Estimates for ideal, clean interfaces

Formula & Method & Remark & Ideal work of separation [J/m²] \\
\hline
Bi(0001) on CaTiO3(001) (orthorhombic perovskite structure) & ML-estimated r²SCAN+rVV10 & this method failed a lab check: a work of adhesion's change between two substrates & 0.4 \\